These calculated values have been blurred a little, so none is exact

{"compound": "zinc-blende BAs", "system": "nearest-neighbour pair of As substituting for B and the B vacancy", "method": "approximate HSE06", "binding energy (Fermi level at mid-gap) [eV]": 2.21}
{"compound": "monoclinic ZrO2", "system": "Ga occupying one Zr site with Ca at a site normally held by Zr as its nearest neighbour", "method": "approximate HSE06", "binding energy (attraction positive) for Ca_Zr(-2) + Ga_Zr(-1) → Ca_Zr–Ga_Zr(-3) [eV]": -0.01}
{"compound": "wurtzite ZnO", "system": "empty O lattice site in the first coordination shell of S substituting for O", "method": "approximate HSE06", "binding energy of the +2 complex [eV]": 0.42}
{"compound": "β-Ga2O3", "space_group": "C2/m", "system": "substitutional C on the O site directly beside the Fe-on-Ga substitution", "method": "approximate HSE06", "remark": "the host may rearrange around C_O–Fe_Ga(+5); C_O–Fe_Ga(+5) may not be converged", "binding energy (attraction positive) for C_O(+4) + Fe_Ga(+1) → C_O–Fe_Ga(+5) [eV]": 1.23}
{"compound": "α-Al2O3", "space_group": "R-3c", "system": "extra O atom between lattice sites directly beside Si substituting for Al", "method": "approximate HSE06", "binding energy (positive if they attract) (Si_Al(+1) + O_i(-2) → Si_Al–O_i(-1)) [eV]": 1.17}
{"compound": "wurtzite GaN", "system": "Mg on the Ga sublattice directly beside the Sn_Ga substitutional defect", "method": "approximate HSE06", "binding energy (positive if they attract) (Mg_Ga(-1) + Sn_Ga(+1) → Mg_Ga–Sn_Ga(0)) [eV]": 0.32}
{"compound": "4H-SiC", "system": "Cl_C-Sc_Si pair", "method": "approximate HSE06", "equilibrium binding energy at the valence band's top [eV]": 1.86}
{"compound": "rock-salt MgO", "system": "vacant O site next to a vacant O site", "method": "approximate HSE06", "complex binding energy for total charge +2 [eV]": -0.56}